# Surrogate-model predictions for real and hypothetical materials (not simulated directly)

La<sub>4</sub>Mn<sub>3</sub>O<sub>12</sub> (C2/m, no. 12), F substituting for O by ML-r²SCAN with HSE06 band edges (remark: further charges may be stable) -> donor level (0/+1) above E<sub>v</sub> 2.2 eV
IrSbS (Pca21), V on Ir's site by ML-r²SCAN+rVV10 with HSE06 band edges (remark: further charges may be stable) -> donor level (0/+1) above E<sub>v</sub> 0.4 eV
Ba<sub>3</sub>Sr<sub>4</sub>O<sub>7</sub> (Immm, no. 71), Y substituting for Sr by ML-hybrid DFT (HSE06) (remark: further charges may be stable) -> donor level (0/+1) above E<sub>v</sub> 3.9 eV
Sr3AlSb3 (Cmce), V on Al's site by ML-hybrid DFT (HSE06) (remark: further charges may be stable) -> donor level (0/+1) above E<sub>v</sub> 0.0 eV
BaScCuSe<sub>3</sub> (Cmcm, no. 63), Cl substituting for Se by ML-r²SCAN+rVV10 with HSE06 band edges (remark: further charges may be stable) -> donor level (0/+1) above E<sub>v</sub> 1.4 eV
Li<sub>7</sub>NbO<sub>6</sub> (R3, no. 146), interstitial O by ML-r²SCAN with HSE06 band edges (remark: further charges may be stable) -> donor level (0/+1) above E<sub>v</sub> 1.1 eV
Na<sub>2</sub>HgIn<sub>2</sub>I<sub>6</sub> (P-1, no. 2), Na vacancy by ML-hybrid DFT (HSE06) (remark: further charges may be stable) -> donor level (0/+1) above E<sub>v</sub> 0.3 eV
Y<sub>2</sub>TiO<sub>5</sub> (Pnma, no. 62), As substituting for O by ML-hybrid DFT (HSE06) (remark: further charges may be stable) -> donor level (0/+1) above E<sub>v</sub> 3.0 eV
Cs<sub>15</sub>K<sub>5</sub>Br<sub>12</sub>O<sub>8</sub> (Pm, no. 6), O vacancy by ML-r²SCAN with HSE06 band edges (remark: further charges may be stable) -> donor level (0/+1) above E<sub>v</sub> 0.8 eV
Ag<sub>2</sub>GeO<sub>3</sub> (P2<sub>1</sub>2<sub>1</sub>2<sub>1</sub>, no. 19), vanadium substituting for Ge by ML-DD-RSH-CAM (remark: further charges may be stable) -> donor level (0/+1) above E<sub>v</sub> 1.9 eV
LaSb<sub>3</sub>O<sub>9</sub> (Cmcm, no. 63), Mg substituting for La by ML-DD-RSH-CAM (remark: further charges may be stable) -> donor level (0/+1) above E<sub>v</sub> 1.2 eV
Pd<sub>2</sub>HfO<sub>6</sub> (Pmn2<sub>1</sub>, no. 31), O vacancy by ML-DD-RSH-CAM (remark: further charges may be stable) -> donor level (0/+1) above E<sub>v</sub> 1.2 eV
TlLaMo<sub>2</sub>O<sub>8</sub> (I-4, no. 82), H interstitial defect by ML-hybrid DFT (HSE06) (remark: further charges may be stable) -> donor level (0/+1) above E<sub>v</sub> 2.5 eV
Zn<sub>2</sub>SnSiP<sub>4</sub> (I-4, no. 82), Si vacancy by ML-r²SCAN with HSE06 band edges (remark: further charges may be stable) -> donor level (0/+1) above E<sub>v</sub> 0.4 eV
CaMn<sub>2</sub>Bi<sub>2</sub> (P-3m1, no. 164), interstitial Ca by ML-hybrid DFT (HSE06) (remark: further charges may be stable) -> donor level (0/+1) above E<sub>v</sub> 0.7 eV
Dy<sub>3</sub>CoGaSe<sub>7</sub> (P2<sub>1</sub>, no. 4), Zr substituting for Dy by ML-hybrid DFT (HSE06) (remark: further charges may be stable; 4f levels left out) -> donor level (0/+1) above E<sub>v</sub> 1.6 eV
Bi<sub>7</sub>Nb<sub>3</sub>O<sub>18</sub> (P1, no. 1), Cl substituting for O by ML-hybrid DFT (HSE06) (remark: further charges may be stable) -> donor level (0/+1) above E<sub>v</sub> 2.9 eV
AgAuO2 (P21/c), interstitial H by ML-r²SCAN with HSE06 band edges (remark: further charges may be stable) -> donor level (0/+1) above E<sub>v</sub> 1.7 eV
BaSrRu<sub>2</sub>O<sub>8</sub> (R-3, no. 148), interstitial Sr by ML-DD-RSH-CAM (remark: further charges may be stable) -> donor level (0/+1) above E<sub>v</sub> 3.6 eV
Hf<sub>2</sub>N<sub>2</sub>S (P-3m1, no. 164), Gd substituting for Hf by ML-r²SCAN with HSE06 band edges (remark: further charges may be stable; 4f levels left out) -> donor level (0/+1) above E<sub>v</sub> 0.0 eV
low-pressure Mg<sub>3</sub>BN<sub>3</sub>, Al substituting for Mg by ML-hybrid DFT (HSE06) (remark: further charges may be stable) -> donor level (0/+1) above E<sub>v</sub> 2.4 eV
PaHS<sub>2</sub> (R3m, no. 160), Ca substituting for Pa by ML-DD-RSH-CAM (remark: further charges may be stable) -> donor level (0/+1) above E<sub>v</sub> 0.7 eV
Ba<sub>3</sub>(GeO<sub>3</sub>)C (P6<sub>3</sub>/mmc, no. 194), La substituting for Ba by ML-r²SCAN with HSE06 band edges (remark: further charges may be stable) -> donor level (0/+1) above E<sub>v</sub> 1.9 eV
CaSe (Fm-3m, no. 225), As substituting for Se by ML-r²SCAN+rVV10 with HSE06 band edges (remark: further charges may be stable) -> donor level (0/+1) above E<sub>v</sub> 0.3 eV